Estimated by a model fitted to DFT

[ML-predicted DFT-HSE06] zinc-blende SiC, In at the C position neighboring S at the C position (InC–SC): E_bind (In_C⁻ + S_C²⁺ → (In_C-S_C)⁺, energy cost of separating the pair) = 0.75 eV